Output of a DFT surrogate for known or invented materials

ML-r²SCAN+rVV10 shifted to the HSE06 gap run on Sn(OH)Br in I-4 finished: static index of refraction (electronic only) = 2.18
ML-r2SCAN run on Ag6MoF12 in R-3 finished: spin polarization P at the Fermi energy = 95 %
ML-r²SCAN+rVV10 run on N10H26O6P2Ge in P-1 finished: stiffness matrix element C12 = 17 GPa
ML-r²SCAN+U shifted to the HSE06 gap run on MgMn5Ti(VO4)6 in P1 finished: optical absorption edge at 1 μm⁻¹ (direct transitions only) = 1.82 eV